Neural-network predictions for known or invented materials:

At the ML-r2SCAN+rVV10 level, Fd-3m Gd2Sn2O7(110) on P63mc ZnO(11-20) shows a shortest interfacial contact distance of 1.9 angstrom.